Machine-learning estimates, not calculations

B on Zr's site next to interstitial O in monoclinic ZrO2 (space group P21/c) was studied in surrogate HSE06, where its binding energy for B_Zr⁰ + Oᵢ⁺ → (B_Zr-Oᵢ)⁺ (> 0 is attractive) equals 1.75 eV.
Fe on Hf's site next to a vacancy of Hf in monoclinic HfO2 (space group P21/c) was studied in estimated HSE06, where its binding energy for neutral defects (> 0 is attractive) equals 0.49 eV.
Within ML-HSE06, the S_Si–Ti_Si pair in 3C-SiC (space group #216) is found to have a binding energy for Fermi level at the conduction band minimum (> 0 is attractive) of 0.35 eV.
Within surrogate HSE06, Al on Si's site next to interstitial vanadium (V, which isn't a vacancy) in diamond cubic Si (space group Fd-3m) is found to have a binding energy for neutral defects (> 0 is attractive) of 1.69 eV.